* TiMo2Mn (F-43m): ML-DFT (r2SCAN) localised surface plasmon Q factor (−ε_1/ε_2) for 633 nm light 0.0
* Ru₁₂InSc₁₅Y₂ (P2/c): ML-DFT (r2SCAN) localised surface plasmon Q factor (−ε_1/ε_2) for 633 nm light 0.0